CdS0.25Te0.75/Cd0.125Mg0.875Te on CdTe(001); ML-HSE06 + spin-orbit coupling (remark: this method failed a lab check); barrier height for holes going from CdS₀.₂₅Te₀.₇₅ to Cd₀.₁₂₅Mg₀.₈₇₅Te: 0.5 eV
Zn₀.₁₈₇₅Cd₀.₁₂₅Mg₀.₆₈₇₅S/AlAs₀.₅Sb₀.₅ heterojunction on InP(001); ML-HSE06 + spin-orbit coupling (remark: this method failed a lab check); barrier height for holes going from Zn₀.₁₈₇₅Cd₀.₁₂₅Mg₀.₆₈₇₅S to AlAs₀.₅Sb₀.₅: -2.0 eV
In₀.₁₈₇₅Ga₀.₈₁₂₅As₀.₆₈₇₅Sb₀.₃₁₂₅/In₀.₅Ga₀.₅P heterojunction on InP(001); ML-HSE06 + spin-orbit coupling (remark: this method failed a lab check); barrier height for holes going from In₀.₁₈₇₅Ga₀.₈₁₂₅As₀.₆₈₇₅Sb₀.₃₁₂₅ to In₀.₅Ga₀.₅P: 0.6 eV
In₀.₄₃₇₅Al₀.₃₇₅Ga₀.₁₈₇₅As₀.₈₇₅Sb₀.₁₂₅/In₀.₈₇₅Al₀.₁₂₅P heterojunction on GaSb(110); ML-HSE06 + spin-orbit coupling (remark: this method failed a lab check); barrier height for holes going from In₀.₄₃₇₅Al₀.₃₇₅Ga₀.₁₈₇₅As₀.₈₇₅Sb₀.₁₂₅ to In₀.₈₇₅Al₀.₁₂₅P: 0.3 eV
AlP/In₀.₁₈₇₅Al₀.₃₇₅Ga₀.₄₃₇₅N heterojunction on GaN(0001); ML-HSE06 + spin-orbit coupling (remark: this method failed a lab check); barrier height for holes going from AlP to In₀.₁₈₇₅Al₀.₃₇₅Ga₀.₄₃₇₅N: 0.2 eV
Si0.1875Ge0.8125/Al0.4375Ga0.5625As0.125Sb0.875 on GaAs(001); ML-HSE06 + spin-orbit coupling (remark: this method failed a lab check); barrier height for holes going from Si₀.₁₈₇₅Ge₀.₈₁₂₅ to Al₀.₄₃₇₅Ga₀.₅₆₂₅As₀.₁₂₅Sb₀.₈₇₅: -0.4 eV
In₀.₈₇₅Ga₀.₁₂₅As/In₀.₂₅Al₀.₁₈₇₅Ga₀.₅₆₂₅As₀.₅Sb₀.₅ heterojunction on In₀.₃₇₅Al₀.₆₂₅As(001); ML-HSE06 + spin-orbit coupling (remark: this method failed a lab check); barrier height for holes going from In₀.₈₇₅Ga₀.₁₂₅As to In₀.₂₅Al₀.₁₈₇₅Ga₀.₅₆₂₅As₀.₅Sb₀.₅: -0.3 eV
AlAs0.0625Sb0.9375/In0.1875Al0.8125Sb on InAs(001); ML-HSE06 + spin-orbit coupling (remark: this method failed a lab check); barrier height for holes going from AlAs₀.₀₆₂₅Sb₀.₉₃₇₅ to In₀.₁₈₇₅Al₀.₈₁₂₅Sb: -0.2 eV
Ge/InP heterojunction on In₀.₅₆₂₅Al₀.₄₃₇₅P(001); ML-HSE06 + spin-orbit coupling (remark: this method failed a lab check); barrier height for holes going from Ge to InP: 0.9 eV
In₀.₂₅Ga₀.₇₅As/Zn₀.₄₃₇₅Cd₀.₅₆₂₅S heterojunction on GaP(001); ML-HSE06 + spin-orbit coupling (remark: this method failed a lab check); barrier height for holes going from In₀.₂₅Ga₀.₇₅As to Zn₀.₄₃₇₅Cd₀.₅₆₂₅S: 1.7 eV
GaSb/Al₀.₅Ga₀.₅As₀.₀₆₂₅P₀.₉₃₇₅ heterojunction on In₀.₁₂₅Ga₀.₈₇₅As(001); ML-HSE06 + spin-orbit coupling (remark: this method failed a lab check); barrier height for holes going from GaSb to Al₀.₅Ga₀.₅As₀.₀₆₂₅P₀.₉₃₇₅: 1.5 eV
InAs₀.₁₈₇₅P₀.₈₁₂₅/AlAs heterojunction on InP(001); ML-HSE06 + spin-orbit coupling (remark: this method failed a lab check); barrier height for holes going from InAs₀.₁₈₇₅P₀.₈₁₂₅ to AlAs: 0.1 eV
Al₀.₈₁₂₅Ga₀.₁₈₇₅N/In₀.₁₂₅Al₀.₃₇₅Ga₀.₅N heterojunction on Al₀.₅Ga₀.₅N(0001); ML-HSE06 + spin-orbit coupling (remark: this method failed a lab check); barrier height for holes going from Al₀.₈₁₂₅Ga₀.₁₈₇₅N to In₀.₁₂₅Al₀.₃₇₅Ga₀.₅N: -0.5 eV
MgS0.1875Se0.8125/In0.1875Al0.75Ga0.0625As0.6875Sb0.3125 on Si(001); ML-HSE06 + spin-orbit coupling (remark: this method failed a lab check); barrier height for holes going from MgS₀.₁₈₇₅Se₀.₈₁₂₅ to In₀.₁₈₇₅Al₀.₇₅Ga₀.₀₆₂₅As₀.₆₈₇₅Sb₀.₃₁₂₅: -2.2 eV
GaAs/Hg0.0625Mg0.9375S on GaAs(001); ML-HSE06 + spin-orbit coupling (remark: this method failed a lab check); barrier height for holes going from GaAs to Hg₀.₀₆₂₅Mg₀.₉₃₇₅S: 2.2 eV
AlAs/In₀.₅₆₂₅Al₀.₄₃₇₅P heterojunction on In₀.₈₇₅Al₀.₁₂₅As(001); ML-HSE06 + spin-orbit coupling (remark: this method failed a lab check); barrier height for holes going from AlAs to In₀.₅₆₂₅Al₀.₄₃₇₅P: 0.1 eV
Si0.15625Ge0.78125Sn0.0625/Si0.65625Ge0.34375 on Si0.75Ge0.25(110); ML-HSE06 + spin-orbit coupling (remark: this method failed a lab check); barrier height for holes going from Si₀.₁₅₆₂₅Ge₀.₇₈₁₂₅Sn₀.₀₆₂₅ to Si₀.₆₅₆₂₅Ge₀.₃₄₃₇₅: 0.7 eV
In0.625Al0.375As0.75Sb0.25/GaSb on GaSb(001); ML-HSE06 + spin-orbit coupling (remark: this method failed a lab check); barrier height for holes going from In₀.₆₂₅Al₀.₃₇₅As₀.₇₅Sb₀.₂₅ to GaSb: -0.5 eV
Ge₀.₈₇₅Sn₀.₁₂₅/Al₀.₁₂₅Ga₀.₈₇₅As₀.₉₃₇₅P₀.₀₆₂₅ heterojunction on Al₀.₈₇₅Ga₀.₁₂₅As(001); ML-HSE06 + spin-orbit coupling (remark: this method failed a lab check); barrier height for holes going from Ge₀.₈₇₅Sn₀.₁₂₅ to Al₀.₁₂₅Ga₀.₈₇₅As₀.₉₃₇₅P₀.₀₆₂₅: 0.9 eV
Hg₀.₅₆₂₅Zn₀.₄₃₇₅S/In₀.₅₆₂₅Ga₀.₄₃₇₅As₀.₂₅P₀.₇₅ heterojunction on InP(110); ML-HSE06 + spin-orbit coupling (remark: this method failed a lab check); barrier height for holes going from Hg₀.₅₆₂₅Zn₀.₄₃₇₅S to In₀.₅₆₂₅Ga₀.₄₃₇₅As₀.₂₅P₀.₇₅: -0.6 eV
Al0.5625Ga0.4375N/ZnO on Cd0.125Zn0.875O(10−10); ML-HSE06 + spin-orbit coupling (remark: this method failed a lab check); barrier height for holes going from Al₀.₅₆₂₅Ga₀.₄₃₇₅N to ZnO: -0.2 eV
Si0.875Ge0.03125Sn0.09375/Si0.71875Ge0.28125 on Si(001); ML-HSE06 + spin-orbit coupling (remark: this method failed a lab check); barrier height for holes going from Si₀.₈₇₅Ge₀.₀₃₁₂₅Sn₀.₀₉₃₇₅ to Si₀.₇₁₈₇₅Ge₀.₂₈₁₂₅: 0.1 eV
InSb/Hg₀.₃₇₅Zn₀.₆₂₅S₀.₃₁₂₅Te₀.₆₈₇₅ heterojunction on InP(001); ML-HSE06 + spin-orbit coupling (remark: this method failed a lab check); barrier height for holes going from InSb to Hg₀.₃₇₅Zn₀.₆₂₅S₀.₃₁₂₅Te₀.₆₈₇₅: 1.1 eV
Si₀.₆₂₅Ge₀.₃₇₅/Ag₀.₆₈₇₅Sn₀.₃₁₂₅ heterojunction on GaAs(110); ML-HSE06 + spin-orbit coupling (remark: this method failed a lab check); barrier height for holes going from Si₀.₆₂₅Ge₀.₃₇₅ to Ag₀.₆₈₇₅Sn₀.₃₁₂₅: -0.1 eV
Al₀.₂₅Ga₀.₇₅P/GaAs heterojunction on GaP(110); ML-HSE06 + spin-orbit coupling (remark: this method failed a lab check); barrier height for holes going from Al₀.₂₅Ga₀.₇₅P to GaAs: -0.9 eV
InAs0.4375P0.5625/AlAs0.125Sb0.875 on In0.5625Ga0.4375As(001); ML-HSE06 + spin-orbit coupling (remark: this method failed a lab check); barrier height for holes going from InAs₀.₄₃₇₅P₀.₅₆₂₅ to AlAs₀.₁₂₅Sb₀.₈₇₅: -0.5 eV
In₀.₆₈₇₅Ga₀.₃₁₂₅As/In₀.₁₂₅Ga₀.₈₇₅Sb heterojunction on InAs(001); ML-HSE06 + spin-orbit coupling (remark: this method failed a lab check); barrier height for holes going from In₀.₆₈₇₅Ga₀.₃₁₂₅As to In₀.₁₂₅Ga₀.₈₇₅Sb: -0.6 eV
In₀.₁₈₇₅Ga₀.₈₁₂₅Sb/Ge₀.₉₆₈₇₅Sn₀.₀₃₁₂₅ heterojunction on ZnTe(001); ML-HSE06 + spin-orbit coupling (remark: this method failed a lab check); barrier height for holes going from In₀.₁₈₇₅Ga₀.₈₁₂₅Sb to Ge₀.₉₆₈₇₅Sn₀.₀₃₁₂₅: -0.1 eV
In₀.₈₇₅Ga₀.₁₂₅As₀.₆₂₅P₀.₃₇₅/InAs heterojunction on InP(001); ML-HSE06 + spin-orbit coupling (remark: this method failed a lab check); barrier height for holes going from In₀.₈₇₅Ga₀.₁₂₅As₀.₆₂₅P₀.₃₇₅ to InAs: -0.2 eV
In₀.₂₅Ga₀.₇₅Sb/In₀.₂₅Al₀.₇₅Sb heterojunction on GaSb(110); ML-HSE06 + spin-orbit coupling (remark: this method failed a lab check); barrier height for holes going from In₀.₂₅Ga₀.₇₅Sb to In₀.₂₅Al₀.₇₅Sb: 0.3 eV
Zn₀.₃₇₅Cd₀.₆₂₅Se/GaSb heterojunction on InSb(110); ML-HSE06 + spin-orbit coupling (remark: this method failed a lab check); barrier height for holes going from Zn₀.₃₇₅Cd₀.₆₂₅Se to GaSb: -1.2 eV
Al₀.₉₃₇₅Ga₀.₀₆₂₅As/In₀.₅Ga₀.₅As heterojunction on In₀.₈₁₂₅Ga₀.₁₈₇₅P(001); ML-HSE06 + spin-orbit coupling (remark: this method failed a lab check); barrier height for holes going from Al₀.₉₃₇₅Ga₀.₀₆₂₅As to In₀.₅Ga₀.₅As: -0.5 eV